Rough figures, taken from calculations and perturbed at random

4H-CSi (P63mc), migration of the Te_Si–V_Si pair, q=-2 | approximate r2SCAN meta-GGA | E_mig within the (0 0 1) plane: 4.12 eV
garnet Al5O12Y3 (Ia-3d), diffusion of interstitial Zn, q=+2 | approximate r2SCAN meta-GGA | 3D migration energy barrier E_m: 0.8 eV